Li(110) on ZrO2(001) (tetragonal zirconia structure) was studied in ML-r2SCAN+rVV10 with HSE06 band edges, where its electron barrier equals 0.66 eV.
Within ML-r2SCAN, Bi in Ag at 450 K is found to have a free energy of segregation to grain boundaries of -0.36 eV.
amorphous (SiO<sub>2</sub>)<sub>0.62</sub>(GeO<sub>2</sub>)<sub>0.38</sub> was studied in ML-r2SCAN+rVV10 (remark: a learned potential made the glass), where its density equals 2.76 g/cm³.
Within ML-r2SCAN+rVV10, 1L-ZrNCl contacted by ZrC(100) is found to have a unrelaxed work of separation of 0.52 J/m².
Within ML-r2SCAN, Si(110) covered by VPd<sub>3</sub>, with Ca segregation is found to have an interface energy of -0.86 J/m².
Within ML-r2SCAN and HSE06, Ba<sub>3</sub>Mg<sub>4</sub>CdGe<sub>2</sub>S<sub>7</sub> (Pccn) is found to have a static dielectric constant of 13.2.
A (10-12)-oriented surface of Mg<sub>2</sub>CdO<sub>3</sub> (P-3m1) was studied in ML-r2SCAN+rVV10, where its ionization energy equals 5.23 eV.
Ti<sub>9</sub>O<sub>3</sub>N<sub>10</sub> (P6<sub>3</sub>/m) (temperature: 300) was studied in ML-r2SCAN, where its mean lattice thermal conductivity with one isotope of each element at 300 K by the Boltzmann equation in r2SCAN equals 5.5 W/(m K).
HgCaTe<sub>2</sub> (R3m) was studied in ML-HSE06+D3 (remark: without LO-TO splitting), where its highest zone-center phonon equals 195 cm⁻¹.
Within ML-r2SCAN, amorphous Si95Mo5 oxide (remark: a learned potential made the glass) is found to have a static dielectric constant of 3.94.
amorphous Si94In6 oxide was studied in ML-r2SCAN+rVV10 (remark: a learned potential made the glass), where its Young's modulus equals 66 GPa.
Sc<sub>3</sub>GaRh<sub>4</sub> (R-3m) was studied in ML-r2SCAN, where its shear modulus equals 69 GPa.